Neural-network predictions (not simulated directly)

At the ML-r²SCAN level, Al17.4Si16.3Ti2.5O63.8 glass (remark: a learned potential made the glass) shows a predicted gap with tail states of 3.22 eV.